Surrogate-model predictions

Within ML-predicted r2SCAN+rVV10, HfSi2(021) (Cmcm) deposited on AlAs(110) (F-43m) (remark: this method failed a lab check: work of separation) is found to have a work of separation of 1.21 J/m².